Rough figures, taken from calculations and perturbed at random

When a vacancy–barium defect pair (V(O)–Ba(Hf)) in monoclinic hafnium oxide (space group #14) is calculated with approximate HSE, the binding energy (Ba(Hf) (q = -2) + V(O) (q = +2) ⇌ (Ba(Hf)-V(O)) (q = 0), positive if bound) is 2.62 eV.